Surrogate-model predictions.

We ran ML-DFT-r2SCAN on hexagonal ScIr2Ga in P6_3/mmc and found that its λ at the reflectance dip is 533 nm.